Task: estimate the ML-HSE06 result for Ca3SiO4Br2 (space group #2).
Answer: electronic permittivity 3.01

Q: What does ML-r²SCANh give for CaZnIn4Ge2N8 (space group #1)?
A: The electronic permittivity is 5.87.

Q: What does ML-HSE06 give for LaBiRuO5 (space group #12)?
A: The electronic permittivity is 5.70.

Q: What does ML-r²SCAN give for BiRhSe (space group #198)?
A: The electronic permittivity by r2SCAN is 27.3.

Q: What does ML-r²SCAN give for Cs4OCl2 (space group #65)?
A: The electronic permittivity by r2SCAN is 2.74.

Q: What does ML-r²SCAN give for LiBi2RuO6 (space group #14)?
A: The electronic permittivity is 9.3.

Task: estimate the ML-r²SCAN result for CsS3 (space group #113).
Answer: electronic permittivity 4.14

Q: What does ML-r²SCAN give for RbTm4Zr3MoHO16 (space group #9)?
A: The electronic permittivity is 3.98.

Task: estimate the ML-HSE06 result for KCo(SeO4)2 (space group #2).
Answer: electronic permittivity 3.22

Q: What does ML-r²SCAN+U and HSE06 give for Sr7Sc2NbCo3O17 (space group P-1)?
A: The electronic permittivity is 4.50.

Q: What does ML-r²SCAN give for Li2C2O4Fe8·3H2O (space group #5)?
A: The electronic permittivity is 6.01.

Task: estimate the ML-r²SCAN result for CsLi2Be2P3O11 (space group #8).
Answer: electronic permittivity 2.45

Task: estimate the ML-r²SCAN result for HgSb2Se4 (space group C2/m).
Answer: electronic permittivity by r2SCAN 12.9

Task: estimate the ML-HSE06, on the structure from r²SCAN+U result for TaLuO4 (space group #65).
Answer: electronic permittivity 4.22

Task: estimate the ML-HSE06, on the structure from r²SCAN+rVV10 result for Ca6Nb4Br6O13 (space group #1).
Answer: electronic permittivity in HSE06 3.77

Task: estimate the ML-r²SCAN+rVV10 and HSE06 result for LiGdPo2 (space group #166).
Answer: electronic permittivity 8.9

Task: estimate the ML-HSE06 result for Cs9Ge2CCl3O9 (space group #15).
Answer: electronic permittivity 2.60

Q: What does ML-HSE06 give for GaVF4 (space group #15)?
A: The electronic permittivity is 3.19.

Q: What does ML-r²SCAN give for Ca3Sc4O9 (space group C2/c)?
A: The electronic permittivity by r2SCAN is 4.07.

Task: estimate the ML-HSE06 result for Ca2LaGaO5 (space group #1).
Answer: electronic permittivity 3.60

Task: estimate the ML-HSE06 result for MnCo2SeS3 (space group #1).
Answer: electronic permittivity 8.9

Q: What does ML-HSE06 give for Y2Te3 (space group #62)?
A: The electronic permittivity is 10.1.

Q: What does ML-r²SCAN and r²SCAN+rVV10 give for SnHKTe2 (space group #19)?
A: The electronic permittivity is 6.92.

Q: What does ML-r²SCAN give for TiTaSbO6 (space group P-1)?
A: The electronic permittivity is 5.64.